Estimates, from a fitted model

For each compound: ML-estimated Debye temperature θ_D [kelvin]; ML-estimated thermal conductivity [W/m·K]
Hf0.9Zr0.1: 231 20.7
NaNi2Te2: 176 6.5
rhodium pernitride: 692 77
Fe4MgYb [F-43m, no. 216]: 321 13.7
NbPd2P2: 289 10.7
V3Si7: 772 17.6
Ge2NiPd2: 284 16.2
TiFe0.2Ni1.8Al: 424 12.5
Cr2Zn3Si3O12: 628 3.72
Ir0.58Rh0.36Se1.2S0.8: 269 5.1
Ni2PdCr: 393 33.0
SnTlCe: 186 1.43
Fe2PbS3: 229 1.77
TbIrAl4Dy0.08Sb1.92: 300 12.0
Ir0.72Co0.18Sb0.84Se: 304 5.3
Co3GeN: 365 8.4